Machine-learning estimates, not calculations

Within estimated r2SCAN, Cu_i [0] in La2O3 (hexagonal) is found to have a migration barrier of 0.51 eV.